ML-r2SCAN+rVV10 shifted to the HSE06 gap predicts that Br2 Cl4 Rb2 Ti1 [P-3m1, No. 164] has an ordinary refractive index at 589 nm of 2.07.
ML-r²SCAN predicts that La2NiRu3As4 [P-4m2] has a ρ × λ (best axis) of 13.0 ×10⁻¹⁶ Ω m².
ML-r²SCAN predicts that the zirconium silver arsenide Zr6AgAs2 [P-62m, No. 189] has a net spin moment of 0.001 μB/atom.
ML-r²SCAN predicts that NbV3Mn4 intermetallic [Pmmm, No. 47] has a C13 of 40 GPa.
ML-r²SCAN gives B2 Ca1 O6 Pd1 [R-3, No. 148] a splitting between the lowest and second-lowest conduction bands of 0.24 eV.
ML-r2SCAN+rVV10 and r2SCAN predicts that Cu1 S4 Sr1 Te2 Y3 [P2_1, No. 4] has a Fröhlich electron-phonon coupling parameter for holes of 1.41.
ML-HSE06 predicts that the cesium potassium gold fluoride CsKAu2F12 [Pnma, No. 62] has a predicted band gap with SOC of 4.20 eV.
ML-r²SCAN gives the yttrium gold aluminum germanide YAuAl4Ge2 [R-3m, No. 166] a bulk modulus of 91 GPa.